Estimates, from a fitted model

Columns: ML-estimated E_g [electronvolts]; ML-estimated bulk modulus [gigapascals]; ML-estimated atomic volume Ω [Å³/atom]; ML-estimated heat conductivity [W m⁻¹ K⁻¹]; ML-estimated electronic dielectric constant
Y5IO7 = 4.96 120 16.18 3.6 3.96
Ba₀.₃Mg₀.₇O = 5.59 110 13.02 4.5 3.40
Y4InAuS9 [Aea2] = 2.15 69 22.0 1.0 6.3
In₂Ti₃Na₂O₁₀ = 3.51 150 11.48 2.6 4.53
LuBIO₂ = 4.35 49 19.26 3.5 3.88
AgS₄YZr = 1.83 72 22.9 1.4 6.8
MoTl₂I₆ = 1.26 16 36.9 0.60 6.9
GdCsSiO₄ = 6.33 71 16.32 1.9 3.19
Fe₂Te₀.₇Mo₀.₃O₆ = 2.21 180 10.97 6.1 5.7
K2ZnSnTe4 = 1.24 18 33.0 0.72 6.9
W₂V₂O₁₁ = 2.20 53 13.85 4.0 4.97
Pr₂CdS₂O₂ = 2.95 90 20.1 2.6 5.3
In0.95Al0.05P = 1.48 70 25.1 19 9.2
BiS₀.₀₅Se₀.₉₅I = 1.33 23 31.9 0.62 10.8
Cu0.425Li0.075GePb1.75S4 = 1.63 38 23.6 0.59 8.1
Na₁.₉₈Cs₀.₀₂ReH₉ = 5.43 21 10.07 2.3 2.99
Tb3.68Sc0.32Se3N2 = 1.77 75 22.4 2.3 6.6
TaMnBiO₅ = 2.35 100 13.48 1.6 4.96
BClO = 7.81 10 18.66 5.2 2.38
GaZnKTe₃ = 1.59 21 32.2 1.0 6.6
Li0.2Zn0.4Ge1.6Ga0.8N3 [P63mc] = 3.23 150 11.94 12 4.88
ZrLi₂TeS₆ = 1.94 37 20.9 1.5 6.6
Ca₂Si₂NiO₇ = 5.19 110 12.57 2.7 2.83
K₁.₈Rb₀.₂Ta₁₅O₃₂ = 0.41 160 12.60 2.5 7.3
YbNaCs₂I₆ = 2.44 13 44.9 0.55 3.43
MnGaPO = 1.16 80 15.05 6.2 8.2
CuAlCr₄S₇.₆₈Se₀.₃₂ = 1.54 100 17.44 2.7 8.7
Si0.068As0.916Sn0.0144Ba0.0016 [Fd-3m] = 0.98 38 23.7 1.6 14.2
CrCoLa₂O₆ [P2₁/c, monoclinic] = 0.81 150 11.87 2.6 5.8
SrScCuO₀.₁₅S₂.₈₅ = 2.21 68 19.56 1.7 6.4
Na₀.₀₈AlP₀.₉₂ = 2.24 77 20.4 9 7.8
SbPd₂S₂Br₃ = 1.64 22 25.6 1.6 7.4